Approximate values from a learned model for possibly hypothetical materials (not calculations).

ML-DFT (r2SCAN) run on ordered Zr0.2Ti0.8Be in #123, neutral zirconium monovacancy (VZr), Zr-rich limit finished: defect formation energy = 2.95 eV
ML-r²SCAN+rVV10 run on GeSb2Se4 in #160, neutral selenium monovacancy (VSe), Se-rich limit finished: defect formation energy = 1.52 eV
ML-DFT (r2SCAN) run on Mn3Pd12Ag in #123, neutral manganese monovacancy (VMn), Mn-rich limit finished: defect formation energy = 2.57 eV
ML-DFT (r2SCAN) run on NiMoN2 in P63/mmc, neutral N vacancy, N-rich finished: defect formation energy = 1.87 eV